yttrium(III) telluride (space group Fddd, no. 70), I_Te defect
functional: ML-r²SCAN+rVV10 with HSE06 band edges
remark: further charges may be stable
(+/0) CTL below the CBM: 0.01 eV